Learned estimates of DFT results for materials that may not exist (not first-principles results).

compound & method & remark & result \\
\hline
W-Ta-O glass (cation ratio W:Ta = 72:28) & ML-r2SCAN with HSE06's shift & a learned potential made the glass; this method failed a lab check & predicted Tauc-plot optical bandgap 4.01 eV \\
a-SiO₂/a-HfO₂ interface with SnO_x interlayer (Sn dose 10.9×10¹⁴ cm⁻²) & ML-DFT-r2SCAN & a learned potential made the glass; this method failed a lab check; the HfO2 is largely crystalline & threshold voltage shift ΔV_th -0.016 V \\